These calculated values have been blurred a little, so none is exact

1. ZnO (P63mc), copper migration by the vacancy mechanism, wurtzite, on Zn's site, paired with a vacancy of Zn, charge -2, unpaired electrons: 1: approximate HSE06 rate-limiting migration barrier (within the (0 0 1) plane) 0.71 eV